Estimates for ideal, clean interfaces

When sodium fluoride (001) with a barium(110) overlayer is calculated with ML-estimated r2SCAN+rVV10 (remark: this method failed a lab check: a work of adhesion's change between two substrates), the work of separation is 0.23 J/m².

When orthorhombic ruthenium diphosphide (101) covered by tetragonal Cu₂HgSiTe₄(001) is calculated with ML-estimated r2SCAN+rVV10, the work of separation is 1.22 J/m².

We ran ML-estimated r2SCAN+rVV10 on Si-terminated trivanadium silicide (111) with a molybdenum(110) overlayer (remark: this method has passed no lab check, and failed one on pairs that react) and found that its work of separation is 4.53 J/m².

We ran ML-estimated r2SCAN+rVV10 on tetragonal barium trisulfide (101) covered by tetragonal Th₂N₂Te(101) and found that its work of separation is 0.83 J/m².

When orthorhombic YGe₃(001) covered by orthorhombic hafnium disilicide (021) is calculated with ML-estimated r2SCAN+rVV10, the work of separation is 1.82 J/m².

When trigonal CaZn₂As₂(0001) covered by cubic vanadium(110) is calculated with ML-estimated r2SCAN+rVV10 (remark: this method failed a lab check: work of separation), the work of separation is 2.51 J/m².

When cubic palladium(111) covered by orthorhombic niobium monoboride (010) is calculated with ML-estimated r2SCAN+rVV10, the work of separation is 5.18 J/m².

When tetragonal tellurium dioxide (101) covered by trigonal Ag₂BaS₂(0001) is calculated with ML-estimated r2SCAN+rVV10, the work of separation is 0.49 J/m².